# A fitted model's guesses for real and hypothetical materials (not simulated directly)

- AlFe2CoNi2O8 in P-1: ML-r2SCAN estimated band gap 0.96 eV
- C7H5CdN3S2 in P21/c: ML-r2SCAN+rVV10 estimated band gap 2.98 eV
- Ba2NiAu in Amm2: ML-r2SCAN estimated band gap 0.00 eV
- LiTe2F9 in P-1: ML-r2SCAN+rVV10 estimated band gap 5.51 eV
- Zr(TeO3)2 in P41212: ML-r2SCAN+rVV10 estimated band gap 3.92 eV
- Na2TiGeO5 in P4/nmm: ML-r2SCAN+U estimated band gap 4.11 eV
- PtSi3 in P21/m: ML-r2SCAN estimated band gap 0.00 eV
- Na4Ni3Ti2O9 in C2/m: ML-r2SCAN estimated band gap 2.07 eV